Properties predicted by machine learning for real and hypothetical materials (not simulated directly):

## Ac-Sc-Fe compound AcSc2Fe [R-3m]
ML-r2SCAN results
compressional wave velocity: 3.45 km s⁻¹

## Bi2 Fe3 In6 O18 Pb1 [P2/c]
ML-r²SCAN+U results
compressional wave velocity: 5.40 km s⁻¹

## ordered SrHgSe0.125S1.875 [P1]
ML-r2SCAN results
compressional wave velocity: 3.27 km s⁻¹

## Ti4V3Ni5 [Amm2]
ML-r2SCAN results
compressional wave velocity: 6.35 km s⁻¹

## Mn-Cu-Ag compound MnCu4Ag [F-43m]
ML-r2SCAN results
compressional wave velocity: 4.83 km s⁻¹

## O9 V2 Zn4 [P2_1/c]
ML-r2SCAN results
compressional wave velocity: 5.90 km s⁻¹

## calcium chromium sulfide (CaCrS4) [Cmcm]
ML-r2SCAN results
compressional wave velocity: 4.26 km s⁻¹

## BaMnMo2O8 [I-4]
ML-r²SCAN+U results
compressional wave velocity: 4.34 km s⁻¹

## Ag1 Pt7 Si2 W1 [I4/m]
ML-r2SCAN results
compressional wave velocity: 4.39 km s⁻¹

## Ag2 Ge3 Mg15 Rh1 [Cmmm]
ML-r2SCAN results
compressional wave velocity: 5.21 km s⁻¹

## barium palladium sulfide (Ba4Pd3S10) [Pnnm]
ML-r²SCAN+rVV10 results
compressional wave velocity: 4.13 km s⁻¹

## Te2Zn4Ge3Bi [P-4m2]
ML-r2SCAN results
compressional wave velocity: 3.66 km s⁻¹

## Cu-Tl compound Cu3Tl [I4/mmm]
ML-r2SCAN results
compressional wave velocity: 3.47 km s⁻¹

## Rh2Si [Pnma]
ML-r2SCAN results
compressional wave velocity: 6.02 km s⁻¹

## Cu2WSn3 [C2/m]
ML-r2SCAN results
compressional wave velocity: 4.20 km s⁻¹

## Ag2 Ga6 Ir1 Pt5 Tb2 [P-3m1]
ML-r2SCAN results
compressional wave velocity: 3.88 km s⁻¹

## strontium niobium fluoride (SrNb2F12) [P1]
ML-r2SCAN results
compressional wave velocity: 2.80 km s⁻¹

## strontium calcium copper phosphide (Sr3Ca2Cu2P4) [P-3m1]
ML-r2SCAN results
compressional wave velocity: 5.41 km s⁻¹

## Ba6HoSc(BO3)6 [R-3]
ML-r2SCAN results
compressional wave velocity: 5.10 km s⁻¹

## strontium iron thorium telluride (Sr2FeThTe5) [Cmc2_1]
ML-r2SCAN results
compressional wave velocity: 3.08 km s⁻¹

## potassium niobium selenide (K2Nb3Se6) [Amm2]
ML-r²SCAN+rVV10 results
compressional wave velocity: 4.19 km s⁻¹

## Ta-Ti-Al-In compound Ta9Ti4Al10In [P6/mmm]
ML-r2SCAN results
compressional wave velocity: 5.64 km s⁻¹

## ordered Rb0.5Li1.5S [C2/m]
ML-r2SCAN results
compressional wave velocity: 4.95 km s⁻¹

## Co3 Hf6 Nb3 Rh4 Sr3 [P4/mmm]
ML-r2SCAN results
compressional wave velocity: 3.95 km s⁻¹

## As4 In1 O14 Sb1 [Pna2_1]
ML-r2SCAN results
compressional wave velocity: 4.75 km s⁻¹

## lanthanum zinc tin nitride (LaZn2SnN) [P4/mmm]
ML-r2SCAN results
compressional wave velocity: 4.49 km s⁻¹

## Ta4Nb5Mo [F-43m]
ML-r2SCAN results
compressional wave velocity: 4.59 km s⁻¹

## Al1 Cd1 Ga1 Se2 Te2 [P1]
ML-r²SCAN+rVV10 results
compressional wave velocity: 3.53 km s⁻¹

## MgZr4VCr2B12 [P63/mmc]
ML-r2SCAN results
compressional wave velocity: 9.18 km s⁻¹

## LaAgZn2Ga [Imm2]
ML-r2SCAN results
compressional wave velocity: 4.02 km s⁻¹

## C2 Fe3 Ge1 S2 [P3m1]
ML-r2SCAN results
compressional wave velocity: 5.73 km s⁻¹

## Ti-W-Al compound TiWAl6 [P4/mmm]
ML-r2SCAN results
compressional wave velocity: 7.17 km s⁻¹